Surrogate-model predictions for materials that may not exist.

| crystal | space group | functional | result |
|---|---|---|---|
| Ga2HgZn2 | I4/mmm, tetragonal | ML-r²SCAN+rVV10, from the Fermi surface | average plasma frequency ωp 8.58 eV |
| ordered Mg0.5Cd0.5Zr | P4mm, tetragonal | ML-r²SCAN | ωp 3.71 eV |
| La7N4Sb6Y2 | I4/mmm, tetragonal | ML-r²SCAN+rVV10 | ωp 2.13 eV |
| CuLa2Pd2 | C2/m, monoclinic | ML-r²SCAN | ωp 2.85 eV |